{"formula": "Mg3ZnO4", "sg": "Cmm2", "xc": "ML-r2SCAN meta-GGA", "atomisation energy per atom [eV/atom]": 4.81}
{"formula": "Ga4Fe5Zr", "sg": "No. 166", "xc": "ML-r2SCAN meta-GGA", "atomisation energy per atom [eV/atom]": 4.18}
{"formula": "BaIrTlH6", "sg": "R3", "xc": "ML-r2SCAN meta-GGA", "atomisation energy per atom [eV/atom]": 3.15}
{"formula": "SnAu2SeS2", "sg": "No. 36", "xc": "ML-r2SCAN+rVV10", "atomisation energy per atom [eV/atom]": 3.50}